These calculated values have been blurred a little, so none is exact.

For the complex formed by substitutional calcium on the gallium site and interstitial hydrogen (Ca_Ga–H_i) in wurtzite gallium nitride (P63mc), the binding energy (positive if they attract) (Ca_Ga(-1) + H_i(+1) → Ca_Ga–H_i(0)) expected from approximate r²SCAN is about 1.7 eV.
For reference, the approximate HSE binding energy (positive if they attract) (F_O(+1) + Si_Zr(-2) → F_O–Si_Zr(-1)) for the complex formed by substitutional fluorine on the oxygen site and substitutional silicon on the zirconium site (FO–SiZr) in monoclinic zirconia (P21/c) (remark: some electrons of Si_Zr(-2) may be the host's own) is 0.15 eV.
For the complex formed by substitutional aluminum on the silicon site and substitutional fluorine on the oxygen site (AlSi–FO) in ZrSiO4 (zirconium silicate) (I41/amd), the approximate HSE binding energy (positive if they attract) (Al_Si(-1) + F_O(+1) → Al_Si–F_O(0)) is 0.99 eV.
If you need the binding energy (positive if they attract) (Fermi level at the conduction band's bottom) for the complex formed by substitutional sulfur on the nitrogen site and substitutional silicon on the boron site (SN–SiB) in c-boron nitride, approximate HSE gives about 0.3 eV.
Within the approximate r²SCAN approximation, the binding energy (positive if they attract) (Cl_S(+1) + Ta_Mo(-1) → Cl_S–Ta_Mo(0)) for the complex formed by substitutional chlorine on the sulfur site and substitutional tantalum on the molybdenum site (ClS–TaMo) in 2H-molybdenum disulfide takes the value 0.49 eV.
Note on the complex formed by substitutional yttrium on the aluminum site and substitutional zinc on the aluminum site (YAl–ZnAl) in wurtzite aluminum nitride (P63mc): binding energy (positive if they attract) (Y_Al(0) + Zn_Al(0) → Y_Al–Zn_Al(0)) with approximate HSE is about 0.00 eV.
Property: binding energy (positive if they attract) (In_Ga(0) + S_As(+1) → In_Ga–S_As(+1)); system: the complex formed by substitutional indium on the gallium site and substitutional sulfur on the arsenic site (InGa–SAs) in zincblende gallium arsenide; approximate r²SCAN value: 0.37 eV.
Modelling a molybdenum divacancy (VMo–VMo) in 2H-molybdenum disulfide (P63/mmc) (remark: v_Mo–v_Mo(-1) can rearrange into a lower defect; v_Mo–v_Mo can rearrange into a lower defect; the host may rearrange around v_Mo–v_Mo(-1)) with approximate HSE, one finds that the binding energy (positive if they attract) (v_Mo(-1) + v_Mo(0) → v_Mo–v_Mo(-1)) is about 2.92 eV.
Approximate PBE0 puts the binding energy (positive if they attract) (H_i(+1) + N_i(+2) → H_i–N_i(+3)) for the complex formed by interstitial hydrogen and interstitial nitrogen (H_i–N_i) in monoclinic hafnium oxide (remark: H_i–N_i can rearrange into a lower defect; N_i can rearrange into a lower defect) at 0.03 eV.
The approximate HSE binding energy (positive if they attract) (Fermi level at the conduction band's bottom) for the complex formed by substitutional sulfur on the nitrogen site and substitutional zinc on the gallium site (SN–ZnGa) in wurtzite gallium nitride (P63mc) is 1.03 eV.
Applied to As on Ge's site next to Bi on Ge's site in diamond-cubic Ge (Fd-3m), approximate HSE gives the binding energy (positive if they attract) (Fermi level at mid-gap) as about -0.36 eV.
The approximate PBE0 data give the binding energy (positive if they attract) (Sr_Hf(0) + v_O(+2) → Sr_Hf–v_O(+2)) for the complex formed by substitutional strontium on the hafnium site and an oxygen vacancy (SrHf–VO) in o-hafnium oxide (Pca21) (remark: the host may rearrange around Sr_Hf–v_O(+2)) as about 0.8 eV.
If you need the binding energy (positive if they attract) (Ge_C(0) + Mg_C(+1) → Ge_C–Mg_C(+1)) for Ge on C's site next to Mg on C's site in C (Fd-3m), approximate HSE gives 2.03 eV.
Property: binding energy (positive if they attract) (Ge_La(-3) + Si_La(+1) → Ge_La–Si_La(-2)); system: Ge on La's site next to Si on La's site in hexagonal La2O3 (P-3m1); approximate PBE0 value: about 0.9 eV.
Checked the approximate HSE binding energy (positive if they attract) (Fermi level at the host's own trapped hole's level) for the complex formed by substitutional magnesium on the hafnium site and substitutional strontium on the hafnium site (MgHf–SrHf) in HfZrO4 (HZO) (Pc, chemically ordered alloy) (remark: the host may rearrange around Mg_Hf–Sr_Hf(+2); the host may rearrange around Mg_Hf(+1); a lower state of Mg_Hf(+1) may be missing; the host may rearrange around Sr_Hf(+2)) and got about 1.05 eV.
For the complex formed by substitutional nitrogen on the oxygen site and an oxygen vacancy (NO–VO) in monoclinic zirconia, approximate r²SCAN gives the binding energy (positive if they attract) (N_O(-1) + v_O(+2) → N_O–v_O(+1)) as about 0.82 eV.
